Estimated by a model fitted to DFT

We ran surrogate r2SCAN+rVV10 on Hf(0001) on SiO2(110) (rutile structure) (remark: this method failed a lab check: a work of adhesion's change between two substrates) and found that its work of separation is 2.2 J/m².
We ran surrogate r2SCAN+rVV10 on Cd(0001) on MoB(110) (α-MoB structure) (remark: this method has passed no lab check, and failed one on pairs that react) and found that its work of separation is 1.9 J/m².
When TiAl(101)/TiC(110) is calculated with surrogate r2SCAN+rVV10 (remark: this method has passed no lab check, and failed one on pairs that react), the work of separation is 4.5 J/m².
When Cmc21 MoP2(111) on Fm-3m Ac(110) is calculated with surrogate r2SCAN+rVV10, the work of separation is 2.3 J/m².
We ran surrogate r2SCAN+rVV10 on RuAl(110) on Al-ended Ta2AlC(0001) (211 MAX structure) (remark: this method has passed no lab check, and failed one on pairs that react) and found that its work of separation is 4.2 J/m².
We ran surrogate r2SCAN+rVV10 on Sr2TiO4(001) with a Li(100) overlayer (remark: this method failed a lab check: work of separation) and found that its work of separation is 1 J/m².
We ran surrogate r2SCAN+rVV10 on NbB2(11-20) with a Cu(111) overlayer and found that its work of separation is 3.4 J/m².
When InGaAs2(100) [zincblende (110)] with a rhombohedral GeTe(11-20) overlayer is calculated with surrogate r2SCAN+rVV10, the work of separation is 0.5 J/m².
When Pt3Sn(111)/MoSi2(001) is calculated with surrogate r2SCAN+rVV10 (remark: this method has passed no lab check, and failed one on pairs that react), the work of separation is 3.6 J/m².
We ran surrogate r2SCAN+rVV10 on ZrW2(110) with a tetragonal YSi2(001) overlayer and found that its work of separation is 4.3 J/m².
We ran surrogate r2SCAN+rVV10 on CuAl(001) with a LaCd(100) overlayer and found that its work of separation is 2.8 J/m².
We ran surrogate r2SCAN+rVV10 on W2C(010) with a MoSi2(110) overlayer and found that its work of separation is 4.7 J/m².
When CuAlTe2(110) with a Ta2Te3(20-1) overlayer is calculated with surrogate r2SCAN+rVV10 (remark: this method failed a lab check: work of separation), the work of separation is 0.2 J/m².
We ran surrogate r2SCAN+rVV10 on Fm-3m ZrC(100) on P21/m NbSe3(001) and found that its work of separation is 0.8 J/m².
When Ca2Sn(100) with a FeSn(10-10) overlayer is calculated with surrogate r2SCAN+rVV10 (remark: this method failed a lab check: work of separation), the work of separation is 1.4 J/m².
We ran surrogate r2SCAN+rVV10 on YZn(111) with a Pd3Sn(111) overlayer and found that its work of separation is 2.9 J/m².
When Ni2Si(001) with a CuAu3(111) overlayer is calculated with surrogate r2SCAN+rVV10, the work of separation is 2.8 J/m².
We ran surrogate r2SCAN+rVV10 on hexagonal ZnS(0001)B with a CaF2(111) overlayer and found that its work of separation is 0.4 J/m².
When Pnma Sr3SiO(010) on F-43m BeS(110) is calculated with surrogate r2SCAN+rVV10, the work of separation is 1 J/m².
We ran surrogate r2SCAN+rVV10 on Cu3Au(111) on LiAlO2(100) (γ-LiAlO2 structure) (remark: this method failed a lab check: a work of adhesion's change between two substrates) and found that its work of separation is 0.6 J/m².
When AlSb(110) with a ZrB2(10-11) overlayer is calculated with surrogate r2SCAN+rVV10 (remark: this method failed a lab check: work of separation), the work of separation is 1.7 J/m².
When monoclinic MoO2(010) with a Cr3C2(001) overlayer is calculated with surrogate r2SCAN+rVV10, the work of separation is 2.9 J/m².
We ran surrogate r2SCAN+rVV10 on Pm-3n W(110) on F-43m NbFeSb(110) (remark: this method failed a lab check: work of separation) and found that its work of separation is 4.1 J/m².
When CaH2(100) with a ScNbO4(010) overlayer is calculated with surrogate r2SCAN+rVV10, the work of separation is 1.3 J/m².
We ran surrogate r2SCAN+rVV10 on cubic LaAlO3(110) with a Pd3Te2(010) overlayer (remark: this method failed a lab check: work of separation) and found that its work of separation is 0.8 J/m².
We ran surrogate r2SCAN+rVV10 on Ta3Al2C(100) with a Nb3Au(100) overlayer and found that its work of separation is 4.9 J/m².
When HfGeO4(001) with a Mo2N(001) overlayer is calculated with surrogate r2SCAN+rVV10 (remark: this method failed a lab check: work of separation), the work of separation is 1.9 J/m².
When Pb(111)/Mo-terminated Mo3Si(110) is calculated with surrogate r2SCAN+rVV10 (remark: this method has passed no lab check, and failed one on pairs that react), the work of separation is 2.5 J/m².
We ran surrogate r2SCAN+rVV10 on MgBe2N2(0001) with a GaP(111)A overlayer and found that its work of separation is 0.5 J/m².
When monoclinic Ga2O3(100) with a CaPtF6(01-12) overlayer is calculated with surrogate r2SCAN+rVV10, the work of separation is 0.3 J/m².
When PbS(111) with a CaSO4(001) overlayer is calculated with surrogate r2SCAN+rVV10, the work of separation is 0.2 J/m².
When TiN(001)/KCl(001) is calculated with surrogate r2SCAN+rVV10 (remark: this method failed a lab check: a work of adhesion's change between two substrates), the work of separation is 0.3 J/m².